According to ML-DFT (r2SCAN), TiNi$_{15}$Pd$_{14}$H$_{16}$ (space group No. 75) has a G of 62 GPa.

At the ML-DFT (r2SCAN) level, NiRuLa (space group No. 63) shows an incompressibility of 116 GPa.

According to ML-DFT (r2SCAN), the (110) face of BiGa$_{2}$Se$_{4}$ (space group No. 126) has an ionization potential (IP) of 5.40 eV.

At the ML-r2SCAN+rVV10 level, Be$_{2}$MnS$_{3}$ (space group No. 44) shows an electron band mass of 0.84 mₑ.